Estimates, from a fitted model

Columns: ML-estimated volume per atom [Å³]; ML-estimated thermal conductivity [W/(m K)]; ML-estimated shear modulus [GPa]; ML-estimated bulk modulus [GPa]
Rb4CaC5N2O5 (P2_1), 18.34, 1.18, 12.5, 26.1
FeK2H2F5O (Pnma), 13.56, 1.70, 15.4, 31.0
Mg2CuPH7O9, 8.59, 2.82, 34.6, 54
Ti4Y9I8O, 28.8, 1.05, 20.6, 37.7
MnGdSe2BrO6, 16.19, 1.32, 24.2, 49.8
K2H2SeCl4O2 (Cmc21), 21.1, 0.70, 6.3, 12.8
Co3Sr4Ge3O15, 12.73, 3.41, 58, 121
CeTlMoO, 19.21, 2.51, 36.2, 98